Surrogate-model predictions for known or invented materials (not first-principles results)

With ML-r2SCAN+rVV10, we obtain for AuAsSe in P21/c an effective mass of electrons of 0.32 mₑ.

With ML-r2SCAN+U, we obtain for Rb2Ra2Mn3TeO12 in P-3m1 an effective mass of electrons of 8.2 mₑ.

Calculations on V8CoSnO20 in Pmm2 with ML-r2SCAN+U yield an effective mass of electrons of 5.2 mₑ.

With ML-r²SCAN, we obtain for CaSbSc2O6 in R3 an effective mass of electrons of 4.3 mₑ.

With ML-r²SCAN, we obtain for NaCa2Sc2AgF12 in Cmcm an effective mass of electrons of 1.28 mₑ.

With ML-r²SCAN, we obtain for KTa2VZnAg2O10 in I-42m an effective mass of electrons of 1.12 mₑ.

Calculations on GaP3O9 in P-3c1 with ML-r²SCAN yield an effective mass of electrons of 0.55 mₑ.

With ML-r²SCAN, we obtain for CuMgGaSe3 in Cc an effective mass of electrons of 0.136 mₑ.